Approximate values from a learned model (not calculations).

Task: estimate the ML-r2SCAN result for Hg3Sc2Li4Ge2N8 in P3221 (at 300 kelvin).
Answer: ρc_v 2.5 MJ/(m³ K)

Q: What does ML-r2SCAN give for RbLiBSbS4 in P4/nmm (at 300 K)?
A: The ρc_v is 1.4 MJ/(m³ K).

Q: What does ML-r2SCAN give for BeZnSiSnAs4 in P21 (at 300 kelvin)?
A: The ρc_v is 1.7 MJ/(m³ K).

Q: What does ML-r2SCAN give for AlCa3As3 in P63/m (at 300 kelvin)?
A: The ρc_v is 1.4 MJ/(m³ K).